Hf2Co3Ge5 (Cmc21, No. 36) / ML-DFT-r2SCAN / Drude plasma energy ħΩ_p: 2.4 eV
W3MoAl8 (R3, No. 146) / ML-DFT-r2SCAN / Drude plasma energy ħΩ_p: 2.4 eV
PtAl4Ga (I41/amd, No. 141) / ML-DFT-r2SCAN / Drude plasma energy ħΩ_p: 5.3 eV
Sr2Pd2In (C2/c, No. 15) / ML-DFT-r2SCAN / Drude plasma energy ħΩ_p: 2.6 eV
Ti5NbAl6 (Immm, No. 71) / ML-DFT-r2SCAN / Drude plasma energy ħΩ_p: 3.6 eV
Mg4ZrTi3 (P3m1, No. 156) / ML-DFT-r2SCAN / Drude plasma energy ħΩ_p: 2.4 eV
Sc5Pd6Ga (Immm, No. 71) / ML-DFT-r2SCAN / Drude plasma energy ħΩ_p: 4.5 eV
Al6Fe4SiMoRu2 (Pmmm) / ML-DFT-r2SCAN / Drude plasma energy ħΩ_p: 2.6 eV